# Predictions of a model fitted to DFT (not first-principles results)

Task: estimate the ML-r2SCAN meta-GGA result for the magnesium nickel boride MgNi$_{2}$B$_{2}$ (space group Fddd).
Answer: room-temperature resistivity 32.1 μΩ·cm

Q: What does ML-r2SCAN meta-GGA give for the Ca-Al-Cu-Ag compound Ca$_{3}$Al$_{18}$Cu$_{10}$Ag$_{3}$ (space group Cmmm)?
A: The room-temperature resistivity is 12.0 μΩ·cm.

Task: estimate the ML-DFT (PBEsol) result for Fe2Si3SnPd4Rh6 (space group Pm).
Answer: room-temperature resistivity 42.7 μΩ·cm

Q: What does ML-r2SCAN meta-GGA give for the Ga-Sn compound Ga$_{7}$Sn (space group I4/mmm)?
A: The room-temperature resistivity is 10.9 μΩ·cm.

Q: What does ML-r2SCAN meta-GGA give for the Ba-Al compound Ba$_{3}$Al$_{5}$ (space group P6$_{3}$/mmc)?
A: The room-temperature resistivity is 126 μΩ·cm.

Task: estimate the ML-r2SCAN meta-GGA result for Ni$_{2}$Ge$_{2}$Se$_{3}$S (space group Fmm2).
Answer: room-temperature resistivity 57 μΩ·cm

Q: What does ML-r2SCAN meta-GGA give for La3Cr4Se10 (space group P63cm)?
A: The room-temperature resistivity is 222 μΩ·cm.

Task: estimate the ML-r2SCAN meta-GGA result for HfTi2IrN (space group P21/c).
Answer: room-temperature resistivity 46.1 μΩ·cm

Q: What does ML-r2SCAN meta-GGA give for the strontium calcium germanide Sr$_{3}$CaGe$_{8}$ (space group P3)?
A: The room-temperature resistivity is 112 μΩ·cm.

Task: estimate the ML-r2SCAN meta-GGA result for the calcium carbide CaC$_{6}$ (space group R$\bar{3}$m).
Answer: room-temperature resistivity 16.7 μΩ·cm

Q: What does ML-DFT (PBEsol) give for Y3Zn2Al (space group P-3m1)?
A: The room-temperature resistivity is 52 μΩ·cm.

Task: estimate the ML-r2SCAN meta-GGA result for the titanium tantalum nitride TiTa$_{3}$N$_{6}$ (space group C2).
Answer: room-temperature resistivity 99 μΩ·cm

Task: estimate the ML-r2SCAN meta-GGA result for Ho4Co7Ge6 (space group Im-3m).
Answer: room-temperature resistivity 63 μΩ·cm

Task: estimate the ML-DFT (PBEsol) result for Sc$_{10}$Sb$_{3}$S$_{3}$ (space group P$\bar{6}$2m).
Answer: room-temperature resistivity 84 μΩ·cm

Q: What does ML-r2SCAN meta-GGA give for the Y-Cd compound Y$_{3}$Cd$_{8}$ (space group R$\bar{3}$m)?
A: The room-temperature resistivity is 37.2 μΩ·cm.

Task: estimate the ML-r2SCAN meta-GGA result for the calcium rhodium palladium boride CaRh$_{2}$PdB (space group P4/mmm).
Answer: room-temperature resistivity 18.0 μΩ·cm

Task: estimate the ML-DFT (PBEsol) result for Sc$_{9}$As$_{6}$Se$_{2}$S (space group P$\bar{6}$).
Answer: room-temperature resistivity 19.7 μΩ·cm

Q: What does ML-DFT (PBEsol) give for the iron germanide Fe$_{2}$Ge (space group P$\bar{3}$m1)?
A: The room-temperature resistivity is 24.7 μΩ·cm.

Q: What does ML-r2SCAN meta-GGA give for the Ag-Ni compound Ag$_{2}$Ni$_{5}$ (space group P6$_{3}$/mmc)?
A: The room-temperature resistivity is 5.6 μΩ·cm.

Task: estimate the ML-r2SCAN meta-GGA result for AlCu$_{2}$Te$_{3}$Pt$_{7}$Pb (space group P1).
Answer: room-temperature resistivity 43.4 μΩ·cm

Q: What does ML-DFT (PBEsol) give for La3MnC3 (space group P63/m)?
A: The room-temperature resistivity is 171 μΩ·cm.

Task: estimate the ML-PBEsol+SOC result for Ca$_{5}$Si$_{4}$Ge$_{4}$ (space group P4/mbm).
Answer: room-temperature resistivity 79 μΩ·cm

Task: estimate the ML-r2SCAN meta-GGA result for the iron germanide Fe$_{3}$Ge$_{4}$ (space group I4$_{1}$/a).
Answer: room-temperature resistivity 106 μΩ·cm

Task: estimate the ML-r2SCAN meta-GGA result for the Lu-Cu-Al compound LuCuAl$_{4}$ (space group I4/mmm).
Answer: room-temperature resistivity 10.8 μΩ·cm

Q: What does ML-r2SCAN meta-GGA give for Zn4Al (space group R-3m)?
A: The room-temperature resistivity is 5.4 μΩ·cm.

Q: What does ML-r2SCAN meta-GGA give for Hf$_{3}$Nb$_{3}$Si$_{2}$Sn (space group P2$_{1}$)?
A: The room-temperature resistivity is 52 μΩ·cm.

Task: estimate the ML-r2SCAN meta-GGA result for Co<sub>5</sub>HoP<sub>3</sub> (space group No. 62).
Answer: room-temperature resistivity 103 μΩ·cm

Q: What does ML-r2SCAN meta-GGA give for SnSb2 (space group Cmce)?
A: The room-temperature resistivity is 25.0 μΩ·cm.

Task: estimate the ML-r2SCAN meta-GGA result for the Co-Pt-In compound CoPt$_{6}$In (space group P4/mmm).
Answer: room-temperature resistivity 18.9 μΩ·cm

Q: What does ML-DFT (PBEsol) give for the yttrium tantalum nitride YTa$_{3}$N$_{4}$ (space group Pm$\bar{3}$m)?
A: The room-temperature resistivity is 24.4 μΩ·cm.

Task: estimate the ML-r2SCAN meta-GGA result for the manganese aluminum silicide MnAl$_{3}$Si$_{2}$ (space group Pbcn).
Answer: room-temperature resistivity 78 μΩ·cm

Task: estimate the ML-PBEsol+SOC result for the hafnium titanium gallium carbide Hf$_{4}$TiGaC$_{5}$ (space group Pm$\bar{3}$m).
Answer: room-temperature resistivity 25.0 μΩ·cm